Values estimated by a neural network for possibly hypothetical materials (not simulated directly).

With ML-r2SCAN+rVV10, we obtain for CaSn3Te4 (R3m, #160) a static εr of 129.
Calculations on the (001) surface of CsPt2Ge2 (I4/mmm) with ML-r2SCAN+rVV10 yield a γ_surf of 0.43 J/m².
Calculations on amorphous 57Al2O3·18.4B2O3·24.6ZrO2 with ML-r2SCAN with HSE06's shift (remark: a learned potential made the glass; this method failed a lab check) yield an estimated Tauc bandgap Eg of 5.61 eV.
With ML-PBEsol, we obtain for In2AsPS4 (P63mc, #186) an elastic shear modulus of 12.3 GPa.
Calculations on Y2P2Si3Te12 (I-42d, #122) with ML-r2SCAN+U+rVV10 yield an estimated bandgap energy of 1.05 eV.
With ML-r²SCAN, we obtain for Er3CuAu2Be3 (P-62m, #189) (remark: 4f levels left out) an estimated bandgap energy of 0.00 eV.
Calculations on the ZrZn/BeTe(001) metal-semiconductor junction with ML-r²SCAN yield an interfacial energy of 0.35 J/m².
With ML-HSE06, we obtain for a silicon-for-nitrogen substitution in ordered Ga0.5Al0.5N (P3m1, #156) (remark: further charges may be stable) a (0/-1) charge transition level above the VBM of 2.38 eV.
Calculations on the V6TiRu(211) surface (I4/mmm, #139) with ML-r²SCAN yield a work function of 3.92 eV.
Calculations on Pm-3m LaPd3(100) on P63mc MgTe(11-20) with ML-r2SCAN+rVV10 (remark: this method failed a lab check) yield a work of interfacial separation of 1.62 J/m².
Calculations on the ordered NaIn0.75Al0.25S2(11-20) surface (R-3m, #166) with ML-RPBE yield a CO adsorption energy using the revised PBE functional of Hammer, Hansen and Nørskov of -0.27 eV.
Calculations on KBaFeWO5F (C2) with ML-r2SCAN+U+rVV10 and HSE06 yield a static εr of 16.6.